Predictions of a model fitted to DFT for known or invented materials (not first-principles results):

ML-r2SCAN+rVV10 gives monolayer Sb2Te3 on ZrSiSe a work of separation without relaxation of 0.31 J/m^2. ML-r2SCAN predicts that amorphous gallium tantalum oxide (Ta/(Ga+Ta) = 0.06) (remark: a learned potential made the glass) has a predicted bandgap with tail states of 3.25 eV. ML-r2SCAN+rVV10 gives C9H9AsO4 in P-1, No. 2 a hole effective mass mp* of 6.9 m_0. ML-r2SCAN+rVV10 predicts that Bi2InTe3 in R-3m has an elastic shear modulus of 15.5 GPa. ML-r2SCAN+rVV10 with HSE06 band edges predicts that AgScSe2 (0001) deposited on AgCl (100) has a valence band offset (AgScSe2 relative to AgCl) of 1.09 eV. ML-r2SCAN+rVV10 with HSE06 band edges gives PbBrF (001) deposited on Si (110), lattice match 4 a valence band offset (PbBrF relative to Si) of -2.25 eV. ML-r2SCAN predicts that the Al-Zn-Ga compound AlZn3Ga in Fmm2, No. 42 has a predicted Eg of 0.00 eV. ML-r2SCAN+rVV10 predicts that C10H4I4F2 in P-1, No. 2 has an incompressibility of 11.2 GPa. ML-HSE06 + SOC gives the GaSb0.5625As0.4375/In0.6875Al0.3125As0.25P0.75 heterojunction, coherently strained to (001)-oriented InP (remark: this method failed a lab check) a valence band offset (GaAs0.4375Sb0.5625 relative to In0.6875Al0.3125As0.25P0.75) of 0.86 eV. ML-r2SCAN+U gives Li3Ge3MnO8 in P-1, No. 2 a predicted Eg of 1.66 eV. ML-HSE06 gives bismuth magnesium manganese oxide (BiMgMnO6) in P-1, No. 2 a formation energy of -1.38 eV atom⁻¹. ML-r2SCAN predicts that HoAuSc in P-62m has a bulk resistivity at room temperature of 107 μΩ·cm.